Estimates for ideal, clean interfaces

formula; functional; remark; result
cubic barium magnesium tungstate (100) grown on orthorhombic cesium lead bromide (010); surrogate r²SCAN+rVV10; -; work of interfacial separation 1 J m⁻²
Sr(001) on Ni2B(101) (CuAl2 structure); surrogate r²SCAN+rVV10; this method has passed no lab check, and failed one on pairs that react; work of separation (WoS) 2.3 J m⁻²
titanium disilicide (010) (Cmcm) grown on orthorhombic ZrPtGe(100); surrogate r²SCAN+rVV10; -; work of interfacial separation 3.7 J m⁻²
cubic MgAg(111) grown on hexagonal Ta₃AlC₂(0001); surrogate r²SCAN+rVV10; -; work of interfacial separation 2.9 J m⁻²
tetragonal Ba₂ZnN₂(101) grown on rhombohedral RbTmS₂(0001); surrogate r²SCAN+rVV10; -; work of interfacial separation 1 J m⁻²
bcc tungsten(100) grown on rhombohedral yttrium oxyfluoride (0001); surrogate r²SCAN+rVV10; this method failed a lab check: work of separation; work of interfacial separation 1.1 J m⁻²
bcc lithium(110) grown on β-Mn-type Mo₃Al₂C(110); surrogate r²SCAN+rVV10; -; work of interfacial separation 2.5 J m⁻²
cubic gallium arsenide (111)B grown on α-BaCu₂S₂(101); surrogate r²SCAN+rVV10; -; work of interfacial separation 1 J m⁻²
cubic TiRu(110) grown on monoclinic Nb₆C₅(111̄); surrogate r²SCAN+rVV10; -; work of interfacial separation 4 J m⁻²
β-Mo₂N(100) grown on orthorhombic trinickel boride (010); surrogate r²SCAN+rVV10; -; work of interfacial separation 4.2 J m⁻²
Fm-3m LaH2(111) on R-3m TlBiS2(0001); surrogate r²SCAN+rVV10; this method failed a lab check: work of separation; work of interfacial separation 0.7 J m⁻²
trigonal Ti₆O(0001) grown on cubic HfW₂(111); surrogate r²SCAN+rVV10; -; work of interfacial separation 6.2 J m⁻²